At the ML-r²SCAN+rVV10 level, In2FeSiSe6 [P21, No. 4] shows a hole mass of 9 m_0.
At the ML-DFT (r2SCAN) level, Ag3In2P3O12 [C2/c, No. 15] shows a hole mass of 12 m_0.
According to ML-r²SCAN+rVV10, ZrCs2Br6 [Fm-3m, No. 225] has a hole mass of 1.7 m_0.
At the ML-r²SCAN+rVV10 level, MoTl2I2Cl4 [C2/m, No. 12] shows a hole mass of 1.3 m_0.
According to ML-r²SCAN+U, KMn3CoF16 [C2/c] has a hole mass of 26 m_0.
According to ML-r²SCAN+U+rVV10, FePuF8 [Pbca, No. 61] has a hole mass of 20 m_0.
At the ML-DFT (r2SCAN) level, ZnMoO4·H2O [C2/c, No. 15] shows a hole mass of 3.1 m_0.
At the ML-DFT (r2SCAN) level, kilchoanite (Ca3Si2O7) shows a hole mass of 8 m_0.
At the ML-HSE06+SOC level, ZnCdSi2Sb4 [I-4, No. 82] shows a hole mass of 0.24 m_0.
According to ML-r²SCAN+rVV10, C18H20F2PdO4 [P-1, No. 2] has a hole mass of 17 m_0.
According to ML-r²SCAN+U, PbCrNiO6 [P42nm, No. 102] has a hole mass of 3 m_0.
At the ML-r²SCAN+rVV10 level, LaAl3CoSe6 [P3m1] shows a hole mass of 2.0 m_0.
At the ML-DFT (r2SCAN) level, Al8LaAc7Se8O48 [P312, No. 149] shows a hole mass of 5 m_0.
At the ML-DFT (r2SCAN) level, CaBaSi [Pnma, No. 62] shows a hole mass of 0.9 m_0.
According to ML-r²SCAN+rVV10, Hg3H15C10S6 [C2] has a hole mass of 4 m_0.
At the ML-r²SCAN+rVV10 level, RbMgBi [P4/nmm] shows a hole mass of 0.5 m_0.